Estimated by a model fitted to DFT

According to ML-estimated HSE06, As on C's site next to Se on Si's site in 4H-SiC has a binding energy evaluated at the conduction band's bottom of 0.81 eV.
At the estimated HSE06 level, substitutional Hf on the Ga sublattice paired with interstitial Be in wurtzite GaN (space group P63mc) shows a binding energy, neutral complex from neutral partners of -0.18 eV.